Estimated by a model fitted to DFT

With ML-predicted HSE06, we obtain for the Cl-on-C substitution with S on the C sublattice as its nearest neighbour in 3C-SiC in F-43m a binding energy with pair and constituents neutral of 0 eV.

With estimated r2SCAN, we obtain for the -3 state of the Fe_Hf-V_Hf pair in polar orthorhombic HfO2 a kinetic barrier to long-range diffusion of 2.75 eV.

Calculations on a complex of carbon in place of one fluorine atom and a Ca_i interstitial in fluorite CaF2 with surrogate HSE06 (remark: shallow levels aren't counted) yield a +5/+4 thermodynamic level (from VBM) of 3.49 eV.

With ML-HSE06, we obtain for mobile interstitial Sn carrying total charge 0 in GaN (wurtzite) a migration enthalpy of 1.5 eV.